Li6Ca2MgI12 (Pbca, #61) by ML-DFT (r2SCAN) → modulus of rigidity 9.7 GPa
BN(0001) [P6_3/mmc]/KTbS2(10-14) [R-3m] interface by ML-r²SCAN+rVV10 with HSE06 band edges (remark: 4f levels left out) → ΔEv (BN relative to KTbS2) -1.40 eV
RaMg2Sb2 (P-3m1, #164), (0001) facet, from the bulk band edges by ML-DFT (r2SCAN) → ionization potential (IP) 3.91 eV
Ca2RhGa (R3m, #160), (0001) facet by an ML model of the study of adsorption in HSE06 (starting from r²SCAN's structures) → HSE06 ΔE_ads(N) -0.35 eV